Machine-learning estimates, not calculations

With estimated r²SCAN+rVV10, we obtain for the FePd(101) (P4/mmm)/Ga₂Te₅(100) (I4/m) interface (remark: this method failed a lab check: work of separation) a work of separation per unit area of 1.45 J/m^2.

Calculations on the MgAs₄(100) (P4₁2₁2)/Rb₂Se(110) (Fm3̄m) interface with estimated r²SCAN+rVV10 yield a work of separation per unit area of 0.73 J/m^2.

With estimated r²SCAN+rVV10, we obtain for the Ni₃Ge(100) (Pm3̄m)/TiB(001) (Pnma) interface a work of separation per unit area of 5.36 J/m^2.

Calculations on the Pt(111) (Fm3̄m)/CsPbBr₃(110) (Pm3̄m) interface with estimated r²SCAN+rVV10 (remark: this method failed a lab check: work of separation) yield a work of separation per unit area of 0.86 J/m^2.

With estimated r²SCAN+rVV10, we obtain for P63/mmc Co(10-11) on Fm-3m Co2MnSi(111) a work of separation per unit area of 4.55 J/m^2.

With estimated r²SCAN+rVV10, we obtain for the Al(111) (Fm3̄m)/SrTe(100) (Fm3̄m) interface (remark: this method failed a lab check: work of separation) a work of separation per unit area of 0.48 J/m^2.

Calculations on the Cu₃Sn(021) (Pmmn)/Ru₂Si(001) (Pnma) interface with estimated r²SCAN+rVV10 yield a work of separation per unit area of 3.09 J/m^2.

Calculations on the FeCo(110) (Pm3̄m)/Re(101̄0) (P6₃/mmc) interface with estimated r²SCAN+rVV10 yield a work of separation per unit area of 4.72 J/m^2.

With estimated r²SCAN+rVV10, we obtain for the Mo(110) (Im3̄m)/TaN(100) (Fm3̄m) interface a work of separation per unit area of 4.01 J/m^2.

Calculations on the TcP₃(100) (Pnma)/CaWO₄(101) (I4₁/a) interface with estimated r²SCAN+rVV10 yield a work of separation per unit area of 0.44 J/m^2.

With estimated r²SCAN+rVV10, we obtain for the TiH₂(101) (I4/mmm)/MnAl(001) (P4/mmm) interface a work of separation per unit area of 2.9 J/m^2.

With estimated r²SCAN+rVV10, we obtain for the Li(110) (Im3̄m)/SrBi₂Ta₂O₉(100) (Cmc2₁) interface (remark: this method failed a lab check: work of separation) a work of separation per unit area of 2.54 J/m^2.